Learned estimates of DFT results for possibly hypothetical materials:

ML-r²SCAN gives hexagonal Al₃Cu₂Ba(11-20) surface (P6/mmm, no. 191) a workfunction of 3.43 eV.

ML-r2SCAN+D3 gives a-Ge₉Sb₇Se₆₁S₂₃ (remark: a learned potential made the glass) a formation energy of -0.02 eV per atom.

ML-r2SCAN+rVV10, quasi-harmonic to first order predicts that tetragonal Sc₃AsF₂ (P-4n2, no. 118) has a direction-averaged linear expansion coefficient αL(300 K) computed with the r2SCAN functional of 13.4 10⁻⁶/K.

ML-r2SCAN+rVV10 predicts that GaSb(100) [F-43m] on ScSe(100) [Fm-3m] (remark: this method failed a lab check) has a work of separation per unit area of 0.93 J m-2.